ML estimates for known or invented materials:

[ML-HSE06 + SOC] AlAs0.8125Sb0.1875/In0.0625Ga0.9375Sb on InP(001) (remark: this method failed a lab check): conduction band step from AlAs0.8125Sb0.1875 to In0.0625Ga0.9375Sb = 0.2 eV
[ML-HSE06 + SOC] In0.375Al0.625As0.375P0.625/AlP0.9375As0.0625 grown on GaP(001) (remark: this method failed a lab check): conduction band step from In0.375Al0.625As0.375P0.625 to AlAs0.0625P0.9375 = -0.1 eV
[ML-HSE06 + SOC] Ga0.4375In0.5625As/Mg0.625Hg0.375S grown on InP(001) (remark: this method failed a lab check): conduction band step from In0.5625Ga0.4375As to Hg0.375Mg0.625S = 0.3 eV
[ML-HSE06 + SOC] MgS/Al0.0625Ga0.9375As0.3125Sb0.6875 grown on GaSb(001) (remark: this method failed a lab check): conduction band step from MgS to Al0.0625Ga0.9375As0.3125Sb0.6875 = -0.6 eV
[ML-HSE06 + SOC] Mg0.6875Cd0.3125Se/Zn0.3125Hg0.6875S grown on InP(001) (remark: this method failed a lab check): conduction band step from Cd0.3125Mg0.6875Se to Hg0.6875Zn0.3125S = -1.3 eV
[ML-HSE06 + SOC] Cd0.5625Zn0.4375Se/Al0.25Ga0.75As0.5Sb0.5 grown on GaSb(110) (remark: this method failed a lab check): conduction band step from Zn0.4375Cd0.5625Se to Al0.25Ga0.75As0.5Sb0.5 = 0.3 eV
[ML-HSE06 + SOC] CdSe/Al0.5Ga0.5P0.25Sb0.75 grown on ZnSe0.3125Te0.6875(110) (remark: this method failed a lab check): conduction band step from CdSe to Al0.5Ga0.5P0.25Sb0.75 = 1.0 eV
[ML-HSE06 + SOC] InP0.25As0.75/Ga0.25In0.75As grown on GaP(001) (remark: this method failed a lab check): conduction band step from InAs0.75P0.25 to In0.75Ga0.25As = 0.1 eV